Rough figures, taken from calculations and perturbed at random

At the approximate DFT-r2SCAN level, vacancy-mediated Pt diffusion on the Ti sublattice in rock-salt TiC (Fm-3m, no. 225) (remark: The search reached its limit of time before it had tried every likely hop, so a lower path is likelier than usual; In r2SCAN the search met a form with two or more host atoms on other elements' sites, 3.2 eV under the path's top; The C atoms round a vacancy of Ti can bond to each other in many ways, of which a search meets only some) shows a migration barrier in all three dimensions of 5.73 eV. At the approximate DFT-r2SCAN level, La migration by the vacancy mechanism in Sc2O3 (Ia-3) (bixbyite, on Sc's site, paired with a vacancy of Sc, charge -3) shows a migration barrier in all three dimensions of 3.08 eV. According to approximate DFT-HSE06, vacancy-mediated Bi diffusion on the Si sublattice in Si (1- charge state, unpaired electrons: 2) (remark: If the spin changes on the way, to 0 unpaired electrons, the barrier in r2SCAN could be as low as 1.65 eV; If the spin changes on the way, to 0 unpaired electrons, the barrier in HSE06 could be as low as 1.52 eV) has a migration barrier in all three dimensions of 2.02 eV. According to approximate DFT-r2SCAN, interstitial Cl (Cl<sub>i</sub>) diffusion in rhombohedral LaAlO<sub>3</sub> (R-3c, no. 167) (1+ charge state) has a migration barrier in all three dimensions of 1.76 eV. According to approximate DFT-r2SCAN, interstitial La (La<sub>i</sub>) diffusion in GaP (3+ charge state) has a migration barrier in all three dimensions of 0.63 eV. At the approximate DFT-HSE06 level, interstitial Be (Be<sub>i</sub>) diffusion in zinc-blende ZnS (F-43m, no. 216) (2+ charge state) shows a migration barrier in all three dimensions of 1.7 eV. At the approximate DFT-r2SCAN level, Pd migration by the vacancy mechanism in Al (Fm-3m) (fcc, on Al's site, paired with a vacancy of Al) shows a migration barrier in all three dimensions of 1.11 eV. At the approximate DFT-HSE06 level, interstitial Ga (Ga<sub>i</sub>) diffusion in zircon-type ZrSiO<sub>4</sub> (I4<sub>1</sub>/amd, no. 141) (3+ charge state) shows a ΔE<sub>m</sub> ([0 0 1] direction) of 0.52 eV.